Estimates for ideal, clean interfaces

| Compound | Theory | Remark | Work of separation [J/m^2] |
|---|---|---|---|
| film of C11b TaNi2(110) on cubic ZnS(100) | ML-r2SCAN+rVV10 | this method failed a lab check: work of separation | 2.4 |
| film of L12 ThRh3(111) on trigonal Ho2O2Se(0001) | ML-r2SCAN+rVV10 | this method failed a lab check: work of separation | 1.6 |
| film of rhombohedral TiNb3O6(10-11) on rhombohedral SmSI(0001) | ML-r2SCAN+rVV10 | - | 0.4 |
| film of orthorhombic SrZnO2(101) on orthorhombic BaZnOS(110) | ML-r2SCAN+rVV10 | - | 1.4 |
| film of anti-ThCr2Si2-type Gd2BiO2(001) on hexagonal MoS2(0001) | ML-r2SCAN+rVV10 | this method failed a lab check: work of separation | 2.2 |
| film of rhombohedral PdCoO2(01-12) on cubic GaAs(110) | ML-r2SCAN+rVV10 | this method failed a lab check: work of separation | 0.9 |
| film of monoclinic TaSb2(20-1) on fcc Cu(110) | ML-r2SCAN+rVV10 | - | 2.2 |
| film of trigonal PtSe2(0001) on cubic BaNbO3(111) | ML-r2SCAN+rVV10 | - | 1.8 |
| Pnma Nb2C(100) on P-31m CdAs2O6(10-10) | ML-r2SCAN+rVV10 | this method failed a lab check: work of separation | 4.3 |
| film of monoclinic MoTe2(001) on NaCl-type KH(110) | ML-r2SCAN+rVV10 | this method failed a lab check: work of separation | 0.3 |
| film of trigonal Ti6O(0001) on cubic TiC(100) | ML-r2SCAN+rVV10 | - | 3.9 |
| film of tetragonal NbP(101) on tetragonal CsAgO(101) | ML-r2SCAN+rVV10 | this method failed a lab check: work of separation | 1.4 |
| film of tetragonal Co2B(211) on tetragonal RbAlF4(001) | ML-r2SCAN+rVV10 | this method failed a lab check: work of separation | 0.2 |
| film of trigonal Rb2PtC2(10-10) on cubic AgCl(110) | ML-r2SCAN+rVV10 | - | 0.4 |
| film of orthorhombic Pt2Ge3(100) on chalcopyrite AgAlTe2(101) | ML-r2SCAN+rVV10 | this method failed a lab check: work of separation | 1.3 |
| film of hexagonal CrSb(0001) on trigonal Zr5Te6(11-20) | ML-r2SCAN+rVV10 | - | 1.8 |
| film of hexagonal Sr(0001) on cubic HoTl(100) | ML-r2SCAN+rVV10 | - | 1.7 |
| P63/mmc Ru(10-11) on P63/mcm Nb5N6(10-10) | ML-r2SCAN+rVV10 | - | 4.7 |
| film of cubic CoAl(111) on orthorhombic Pt2Ge3(100) | ML-r2SCAN+rVV10 | - | 4.2 |
| film of hexagonal Ru(0001) on hexagonal close-packed Os(10-10) | ML-r2SCAN+rVV10 | - | 5.7 |
| film of tetragonal TaMoN(001) on tetragonal WSi2(001) | ML-r2SCAN+rVV10 | - | 3.6 |
| Cmcm YSi(111) on Pnma Ca3AsN(100) | ML-r2SCAN+rVV10 | this method failed a lab check: work of separation | 0.9 |
| P4/mmm FePt(100) on Fm-3m Rb2O(100) | ML-r2SCAN+rVV10 | this method failed a lab check: work of separation | 0.7 |
| film of face-centered cubic Au(110) on mullite-type Bi2Al4O9(100) | ML-r2SCAN+rVV10 | this method failed a lab check: work of separation | 0.7 |
| film of face-centered cubic Rh(110) on rhombohedral Bi2Te3(0001) | ML-r2SCAN+rVV10 | this method failed a lab check: work of separation | 2.3 |
| film of cubic YB12(110) on cubic RbI(100) | ML-r2SCAN+rVV10 | this method failed a lab check: work of separation | 0.5 |
| film of cubic NbO(110) on cubic CuCl(110) | ML-r2SCAN+rVV10 | this method failed a lab check: work of separation | 1.2 |
| I41md NbAs(103) on I4/mmm In(110) | ML-r2SCAN+rVV10 | - | 1.3 |
| film of monoclinic Hf2Te(001) on cubic MgPd(110) | ML-r2SCAN+rVV10 | - | 1.5 |
| film of body-centered cubic W(110) on monoclinic As2Te3(100) | ML-r2SCAN+rVV10 | this method failed a lab check: work of separation | 2.7 |
| film of tetragonal PdHg(101) on tetragonal TiGa3(112) | ML-r2SCAN+rVV10 | - | 2.1 |
| film of hexagonal Ru(10-10) on C54 RuAl2(111) | ML-r2SCAN+rVV10 | this method failed a lab check: work of separation | 4 |